# Machine-learning estimates for real and hypothetical materials (not simulated directly)

At the ML-r2SCAN level, the (100) facet of BaNb<sub>2</sub>O<sub>6</sub> (space group P4mm, #99) (from the bulk band edges) shows an ionization energy of 6.1 eV.
According to ML-r²SCAN+rVV10, P63/mmc Lu(0001) on P63/mmc V2AlC(0001) (remark: this method failed a lab check) has a work of separation of 3.7 J/m².